Source of all values: a machine-learned model estimating the named method's output, not calculations or measurements. Some random noise has been added.

The entry for an extra H atom between lattice sites sitting between the Zr2Si film and the Si(111) surface (remark: an idealized interface) records the surrogate r2SCAN bulk-to-interface transfer energy (dopant energy at the best interface site minus that in the semiconductor) as -1.87 eV.
The predicted best-site segregation energy for N at a site normally held by Ge in the interfacial region of Sc3Si5/Ge(001) (remark: an idealized interface), using surrogate r2SCAN, is -2.6 eV.
For a single In atom replacing Si placed at the WGe2-on-Si(110) interface (remark: an idealized interface), the segregation energy (minimum dopant energy over interface sites minus its energy within the semiconductor) expected from surrogate r2SCAN is -1.2 eV.
The predicted best-site segregation energy for interstitial O in the interfacial region of ScCu2Ga/Ge(001) (remark: an idealized interface), using surrogate r2SCAN, is -2.9 eV.
Surrogate r2SCAN | an extra Zr atom between lattice sites in the interfacial region of YGe/Ge(001) (remark: an idealized interface) | dopant segregation energy (positive if the dopant prefers the semiconductor interior to every interface site) | about -1.1 eV
Next is the Li_i defect where Hf meets SiGe(001) (remark: an idealized interface), where surrogate r2SCAN puts the segregation energy per atom (most stable interface position minus a position inside the semiconductor) at -0.4 eV.
The value we adopt for the surrogate r2SCAN segregation energy (dopant energy at the best interface site minus that inside the semiconductor) of Na at an interstitial site at the interface of HfSi2 (C49) on SiGe(001) (remark: an idealized interface) is -2.0 eV.
The surrogate r2SCAN number for the segregation energy per dopant atom of an interface between Hf5Ge3 and SiGe(001) containing substitutional Be on the Si site (remark: an idealized interface) is -2.12 eV.
The surrogate r2SCAN functional places the best-site segregation energy (interface minus semiconductor interior) for an interface between NiSi2 and Si(110) containing the Sc interstitial (remark: an idealized interface) at -1.89 eV.
What does surrogate r2SCAN give for the dopant segregation energy (positive if the dopant prefers the semiconductor interior to every interface site) of an interface between Mo3Ge (A15) and Si(001) containing an interstitial Zn atom (remark: an idealized interface)? -2.25 eV.
Note that the surrogate r2SCAN interfacial segregation energy (energy at the preferred interface site, taking the semiconductor interior as zero) for In on the Si sublattice at the junction of amorphous Ga2O3 and Si(001) (remark: an idealized interface; a learned potential made the glass) is 0.03 eV.
The surrogate r2SCAN value of the dopant segregation energy (positive if the dopant prefers the semiconductor interior to every interface site) for the amorphous Al0.6Nd0.4O1.5/Si(001) interface with interstitial O (remark: an idealized interface; a learned potential made the glass) is about -1.4 eV.
